Surrogate-model predictions

1. P63/mmc NiSb(0001) on F-43m LiZnN(100): surrogate r2SCAN+rVV10 (remark: this method failed a lab check: work of separation) work per unit area to separate the interface into two free surfaces 1.93 J/m2
2. P21/m TaS3(10-2) on F-43m CdTe(100): surrogate r2SCAN+rVV10 (remark: this method failed a lab check: work of separation) work per unit area to separate the interface into two free surfaces 0.22 J/m2
3. B2 YAg(111)/L21 Co2FeAl(111): surrogate r2SCAN+rVV10 work per unit area to separate the interface into two free surfaces 3.39 J/m2
4. B2 TiTc(110)/monoclinic Cu2SnS3(010): surrogate r2SCAN+rVV10 (remark: this method failed a lab check: work of separation) work per unit area to separate the interface into two free surfaces 3.11 J/m2
5. cubic SrSe(100)/trigonal B2O3(01-11): surrogate r2SCAN+rVV10 work per unit area to separate the interface into two free surfaces 0.54 J/m2
6. hcp Lu(10-10)/cubic ZnSe(100): surrogate r2SCAN+rVV10 (remark: this method failed a lab check: work of separation) work per unit area to separate the interface into two free surfaces 2.75 J/m2
7. Pnma Fe3C(010) on Immm Nb3B4(001): surrogate r2SCAN+rVV10 work per unit area to separate the interface into two free surfaces 4.33 J/m2
8. cubic MgAu(111)/hexagonal WB2(0001): surrogate r2SCAN+rVV10 work per unit area to separate the interface into two free surfaces 3.11 J/m2
9. orthorhombic YSi(010)/hexagonal VP(10-10): surrogate r2SCAN+rVV10 work per unit area to separate the interface into two free surfaces 2 J/m2
10. monoclinic BaBiO3(111)/tetragonal AlInAs2(112) [zincblende (110)]: surrogate r2SCAN+rVV10 work per unit area to separate the interface into two free surfaces 1.92 J/m2
11. tetragonal VNi3(001)/orthorhombic SrBi2Ta2O9(100): surrogate r2SCAN+rVV10 (remark: this method failed a lab check: work of separation) work per unit area to separate the interface into two free surfaces 3.21 J/m2
12. rhombohedral RbNdS2(0001)/monoclinic As2Te3(001): surrogate r2SCAN+rVV10 work per unit area to separate the interface into two free surfaces 0.33 J/m2
13. cubic LaH2(110)/hexagonal Hf5Ge3(10-10): surrogate r2SCAN+rVV10 work per unit area to separate the interface into two free surfaces 1.96 J/m2
14. Pd(001) on top of NbC(001): surrogate r2SCAN+rVV10 (remark: this method has passed no lab check, and failed one on pairs that react) reversible work per unit area to separate the interface into two free surfaces 3.15 J/m2
15. tetragonal Mo5Si3(101)/cubic BeS(110): surrogate r2SCAN+rVV10 (remark: this method failed a lab check: work of separation) work per unit area to separate the interface into two free surfaces 1.37 J/m2
16. rhombohedral LaCuO3(01-12)/fcc Pt(100): surrogate r2SCAN+rVV10 work per unit area to separate the interface into two free surfaces 3.07 J/m2
17. monoclinic LaNbO4(110)/fluorite ThO2(111): surrogate r2SCAN+rVV10 work per unit area to separate the interface into two free surfaces 0.95 J/m2
18. hexagonal HfB2(0001)/hexagonal ZnS(0001)A: surrogate r2SCAN+rVV10 (remark: this method failed a lab check: work of separation) work per unit area to separate the interface into two free surfaces 2.15 J/m2
19. orthorhombic Cu2SnTe3(010)/α-Ga(111): surrogate r2SCAN+rVV10 work per unit area to separate the interface into two free surfaces 0.85 J/m2
20. cubic Tl2PtCl6(111)/cubic SrF2(111): surrogate r2SCAN+rVV10 work per unit area to separate the interface into two free surfaces 0.35 J/m2
21. β-W(110)/chalcopyrite AgGaTe2(110): surrogate r2SCAN+rVV10 (remark: this method failed a lab check: work of separation) work per unit area to separate the interface into two free surfaces 2.37 J/m2
22. tetragonal Bi2O2Se(103)/orthorhombic CsPbBr3(010): surrogate r2SCAN+rVV10 work per unit area to separate the interface into two free surfaces 0.53 J/m2
23. β-Mn-type Mo3Al2C(110)/cubic Li3Sb(110): surrogate r2SCAN+rVV10 (remark: this method failed a lab check: work of separation) work per unit area to separate the interface into two free surfaces 1.86 J/m2
24. P63/mmc Ru(0001) on Fm-3m LuS(100): surrogate r2SCAN+rVV10 work per unit area to separate the interface into two free surfaces 2.55 J/m2